Neural-network predictions for materials that may not exist:

1L WSi<sub>2</sub>N<sub>4</sub>/ZrSiTe was studied in ML-r²SCAN+rVV10 with HSE06 band edges (remark: this method failed a lab check), where its n-type SBH equals 1.90 eV.
Within ML-r²SCAN+rVV10 with HSE06 band edges, 1L SnSe/Au(111) (remark: this method failed a lab check) is found to have an n-type SBH of 1.02 eV.
Within ML-r²SCAN+rVV10 with HSE06 band edges, 1L GaTe/Ga(010) (remark: this method failed a lab check) is found to have an n-type SBH of 0.66 eV.
monolayer PtSe2 on TaC(100) was studied in ML-r²SCAN+rVV10 with HSE06 band edges (remark: this method failed a lab check), where its n-type SBH equals 0.58 eV.
monolayer GaSe on Mo(111) was studied in ML-r²SCAN+rVV10 with HSE06 band edges (remark: this method failed a lab check), where its n-type SBH equals 1.16 eV.
1L PtTe<sub>2</sub>/As(01-12) was studied in ML-r²SCAN+rVV10 with HSE06 band edges (remark: this method failed a lab check), where its n-type SBH equals 0.56 eV.
1L WSe<sub>2</sub>/Ag(110) was studied in ML-r²SCAN+rVV10 with HSE06 band edges (remark: this method failed a lab check), where its n-type SBH equals 0.49 eV.
Within ML-r²SCAN+rVV10 with HSE06 band edges, 1L WSSe (Se side down)/TiN(100) (remark: this method failed a lab check) is found to have an n-type SBH of 0.27 eV.
1L α-In<sub>2</sub>Se<sub>3</sub> (tetrahedral In down)/V(110) was studied in ML-r²SCAN+rVV10 with HSE06 band edges (remark: this method failed a lab check), where its n-type SBH equals 0.55 eV.
Within ML-r²SCAN+rVV10 with HSE06 band edges, 1L MoSSe (S side down)/TiC(100) (remark: this method failed a lab check) is found to have an n-type SBH of 0.35 eV.
monolayer WS2 on Os(10-10) was studied in ML-r²SCAN+rVV10 with HSE06 band edges (remark: this method failed a lab check), where its n-type SBH equals 0.86 eV.
1L InSe/Ca<sub>2</sub>N was studied in ML-r²SCAN+rVV10 with HSE06 band edges (remark: this method failed a lab check), where its n-type SBH equals 0.37 eV.
1L PbI<sub>2</sub>/AuIn<sub>2</sub>(111) was studied in ML-r²SCAN+rVV10 with HSE06 band edges (remark: this method failed a lab check), where its n-type SBH equals -0.10 eV.
1L GaS/Os(10-10) was studied in ML-r²SCAN+rVV10 with HSE06 band edges (remark: this method failed a lab check), where its n-type SBH equals 0.90 eV.
Within ML-r²SCAN+rVV10 with HSE06 band edges, 1L GaTe/Y(0001) (remark: this method failed a lab check) is found to have an n-type SBH of 1.00 eV.
Within ML-r²SCAN+rVV10 with HSE06 band edges, 1L SnO/CoSi<sub>2</sub>(110) (remark: this method failed a lab check) is found to have an n-type SBH of 1.59 eV.
Within ML-r²SCAN+rVV10 with HSE06 band edges, 1L SnS/PdTe<sub>2</sub> (remark: this method failed a lab check) is found to have an n-type SBH of 1.31 eV.
1L phosphorene/Al(110) was studied in ML-r²SCAN+rVV10 with HSE06 band edges (remark: this method failed a lab check), where its n-type SBH equals 0.38 eV.
1L WSSe (S side down)/ZrC(100) was studied in ML-r²SCAN+rVV10 with HSE06 band edges (remark: this method failed a lab check), where its n-type SBH equals 0.20 eV.
Within ML-r²SCAN+rVV10 with HSE06 band edges, monolayer InSe on Ti3C2Cl2 (remark: this method failed a lab check) is found to have an n-type SBH of 0.56 eV.
Within ML-r²SCAN+rVV10 with HSE06 band edges, monolayer MoSi2N4 on Ir(100) (remark: this method failed a lab check) is found to have an n-type SBH of 1.28 eV.
Within ML-r²SCAN+rVV10 with HSE06 band edges, 1L BiOI/Pd(111) (remark: this method failed a lab check) is found to have an n-type SBH of -0.24 eV.
1L PtSe<sub>2</sub>/PdTe<sub>2</sub> was studied in ML-r²SCAN+rVV10 with HSE06 band edges (remark: this method failed a lab check), where its n-type SBH equals 0.75 eV.
Within ML-r²SCAN+rVV10 with HSE06 band edges, 1L ZrSe<sub>3</sub>/Ag(100) (remark: this method failed a lab check) is found to have an n-type SBH of 0.33 eV.